# Estimates from a network trained on simulations for known or invented materials

Calculations on Cu(SCAs)₂ (P1̄, triclinic) with ML-HSE06 yield an estimated band gap of 0.18 eV.
With ML-HSE06, we obtain for Y₂AlTeSeCl₅ (C2, monoclinic) an estimated band gap of 3.62 eV.
Calculations on NaZnAsO₄·2H₂O (P1̄, triclinic) with ML-HSE06 yield an estimated band gap of 5.37 eV.
Calculations on PrMn7O12 (C2/m) with ML-HSE06 (remark: 4f levels left out) yield an estimated band gap of 0.00 eV.
Calculations on Zn₃Mo₂O₉ (P2₁/m, monoclinic) with ML-HSE06 yield an estimated band gap of 4.57 eV.
With ML-HSE06+D3, we obtain for Er₃Sn₂Te₆ (R3̄m, rhombohedral) (remark: 4f levels left out) an estimated band gap of 0.00 eV.
With ML-HSE06+D3, we obtain for Bi₄Te₃As₄Se₃ (P1, triclinic) an estimated band gap of 0.34 eV.
Calculations on ZrTiSe₄ (P2/m, monoclinic) with ML-HSE06 yield an estimated band gap of 0.25 eV.